orthorhombic PtFr$_2$S$_2$ (space group Immm)
functional: ML-r2SCAN and r2SCAN+rVV10
ε$_s$: 9.1

orthorhombic Be$_2$PN$_3$ (space group Cmc2$_1$), evaluated at temperature T = 300 K
functional: ML-r2SCAN meta-GGA
lattice contribution to thermal conductivity in the isotopically pure limit: 115 W m⁻¹ K⁻¹

ZrGe2 on AlSb(110)
functional: ML-r2SCAN meta-GGA
energy per unit interface area: 0.82 J/m2

Nb solute in Pt at 700 K
functional: ML-r2SCAN meta-GGA
grain-boundary segregation free energy ΔG$_{seg}$: -0.06 eV

interface of KTaO$_3$ with La$_x$Y$_{1-x}$LuO$_3$ (x = 0.5) grown on PrLuO$_3$(001)
functional: an ML model of a dielectric-dependent hybrid with spin–orbit coupling
remark: this method failed a lab check
valence band offset E$_v$(KTaO$_3$) − E$_v$(La$_{0.5}$Y$_{0.5}$LuO$_3$): -0.14 eV

interface of In$_x$Ga$_{1-x}$As (x = 0.0625) with InAs$_{1-x}$P$_x$ (x = 0.75) grown on In$_{0.375}$Ga$_{0.625}$As(001)
functional: ML-HSE06 with spin–orbit coupling
remark: this method failed a lab check
conduction band offset E$_c$(InAs$_{0.25}$P$_{0.75}$) − E$_c$(In$_{0.0625}$Ga$_{0.9375}$As): -0.03 eV

tetragonal Mn$_3$Fr$_4$F$_{10}$ (space group I4/mmm)
functional: ML-r2SCAN+U
predicted band gap E$_g$: 4.07 eV

tetragonal VCrAsO$_6$ (space group P4$_2$nm)
functional: ML-r2SCAN+U
electron effective mass: 3.9 m0

orthorhombic LiSbAs$_2$Se$_2$S (space group Pmmm)
functional: ML-r2SCAN meta-GGA
bare plasma frequency ω$_{pl}$: 2.98 eV

Ca solute in Rh at 500 K
functional: ML-r2SCAN meta-GGA
grain-boundary segregation free energy ΔG$_{seg}$: -1.25 eV

monolayer WSe2 on Ni(110)
functional: ML-r2SCAN+rVV10 with HSE06 band edges
remark: this method failed a lab check
n-type SBH: 0.79 eV

tetragonal Mn$_2$Ta$_3$Mg (space group P4/mmm)
functional: ML-r2SCAN meta-GGA
predicted band gap E$_g$: 0.00 eV